crystal; theory; remark; Schottky barrier Φn [eV]
TiRe on Si (111); ML-r²SCAN with HSE06 band edges; this method failed a lab check; 0.30
ScPd2Ga on H-terminated diamond (110); ML-r²SCAN with HSE06 band edges; this method failed a lab check; 4.86
Rh3Te2 on 4H-SiC (000-1); ML-r²SCAN with HSE06 band edges; this method failed a lab check; 1.35
La2Sn5 on InGaP2 (110); ML-r²SCAN with HSE06 band edges; this method failed a lab check; 0.87
WN on α-Ga2O3 (11-20); ML-r²SCAN with HSE06 band edges; this method failed a lab check; 0.53
ScAg4 on Si (001), with interfacial Sr; ML-r²SCAN with HSE06 band edges; this method failed a lab check; 0.15
W2B on ZnTe (001); ML-r²SCAN with HSE06 band edges; this method failed a lab check; 1.39
TiH2 on InAlAs2(110); ML-r²SCAN with HSE06 band edges; this method failed a lab check; 0.36
CaAg on diamond (111); ML-r²SCAN with HSE06 band edges; this method failed a lab check; 4.05
AuPb2 on AlGaN2(10-10); ML-r²SCAN with HSE06 band edges; this method failed a lab check; 2.03
ZrIr2 on H-terminated diamond (111); ML-r²SCAN with HSE06 band edges; this method failed a lab check; 4.05
Ti5Sn3 on ZnS (110); ML-r²SCAN with HSE06 band edges; this method failed a lab check; 1.09
Ta2Se on AlSb (110); ML-r²SCAN with HSE06 band edges; this method failed a lab check; 1.06
Rh2Si on 3C-SiC (110); ML-r²SCAN with HSE06 band edges; this method failed a lab check; 0.69
Lu3Si5 on Ga2AsSb (110); ML-r²SCAN with HSE06 band edges; this method failed a lab check; 0.03
ScGe on InGaAs2 (001); ML-r²SCAN with HSE06 band edges; this method failed a lab check; -0.28
WP2 on c-BN (001); ML-r²SCAN with HSE06 band edges; this method failed a lab check; 3.12
Hf2Au on Ge(111); ML-r²SCAN with HSE06 band edges; this method failed a lab check; 0.46
Yb on H-terminated diamond (001); ML-r²SCAN with HSE06 band edges; this method failed a lab check; 3.64
Au3Cu on ZnO (000-1); ML-r²SCAN with HSE06 band edges; this method failed a lab check; 0.94
VIr3 on β-Ga2O3 (100); ML-r²SCAN with HSE06 band edges; this method failed a lab check; 0.70
PtTe on O-terminated diamond (001); ML-r²SCAN with HSE06 band edges; this method failed a lab check; 2.55
K on GaN (0001); ML-r²SCAN with HSE06 band edges; this method failed a lab check; -0.03
NiSi2 on GaN (10-10); ML-r²SCAN with HSE06 band edges; this method failed a lab check; 0.72
Pt2Sn3 on SiGe (110); ML-r²SCAN with HSE06 band edges; this method failed a lab check; 0.84
ScSi on ZnO (0001); ML-r²SCAN with HSE06 band edges; this method failed a lab check; -0.59
AuZn on AlGaN2 (10-10); ML-r²SCAN with HSE06 band edges; this method failed a lab check; 2.06
CaAg on β-Ga2O3(010); ML-r²SCAN with HSE06 band edges; this method failed a lab check; 0.19
Sc3RuC4 on AlSb (001); ML-r²SCAN with HSE06 band edges; this method failed a lab check; 0.72
TiIr on AlGaAs2 (110); ML-r²SCAN with HSE06 band edges; this method failed a lab check; 0.76
CaBi2 on diamond (111); ML-r²SCAN with HSE06 band edges; this method failed a lab check; 4.02
TaCr2 on InGaP2(001); ML-r²SCAN with HSE06 band edges; this method failed a lab check; 0.79